Estimated by a model fitted to DFT

Fm-3m NiSi2(111) on I4/mmm Gd2BiO2(001) by ML-predicted r²SCAN+rVV10 → interface separation energy 2.39 J/m^2
P63/mmc Ti2AlC(0001) on Pnma MoGe2(100) by ML-predicted r²SCAN+rVV10 → interface separation energy 4.27 J/m^2
BeF2(10-10)/monoclinic HfO2(10-1) by ML-predicted r²SCAN+rVV10 → interface separation energy 1.79 J/m^2
Ir3Si(001)/Bi2SiO5(100) by ML-predicted r²SCAN+rVV10 (remark: this method failed a lab check: work of separation) → interface separation energy 2.95 J/m^2
Pb(001)/orthorhombic perovskite-type CaSnO3(001) by ML-predicted r²SCAN+rVV10 (remark: this method failed a lab check: a work of adhesion's change between two substrates) → work of interfacial separation per unit area 0.68 J/m^2
Mo2C(010)/Nb5Ge3(110) by ML-predicted r²SCAN+rVV10 → interface separation energy 4.83 J/m^2
ZrRh3(100)/CrB4(100) by ML-predicted r²SCAN+rVV10 → interface separation energy 5.8 J/m^2
FePt(100)/NiSi(111) by ML-predicted r²SCAN+rVV10 → interface separation energy 4.51 J/m^2
Fm-3m LaSb(100) on R-3c LaCuO3(10-14) by ML-predicted r²SCAN+rVV10 → interface separation energy 2.1 J/m^2
Na(110)/YPd3(111) by ML-predicted r²SCAN+rVV10 → interface separation energy 1.41 J/m^2
Ce(111)/scheelite-type PbWO4(001) by ML-predicted r²SCAN+rVV10 (remark: this method failed a lab check: a work of adhesion's change between two substrates) → work of interfacial separation per unit area 1.43 J/m^2
bcc W(100)/Ir(111) by ML-predicted r²SCAN+rVV10 → interface separation energy 6.16 J/m^2